Surrogate-model predictions

With ML-predicted HSE06, we obtain for one Be atom in an interstitial position paired with Sc at a site normally held by Zr at nearest-neighbour distance in monoclinic ZrO2 (remark: shallow levels aren't counted) a +1/-1 level, VBM-referenced of 4.55 eV.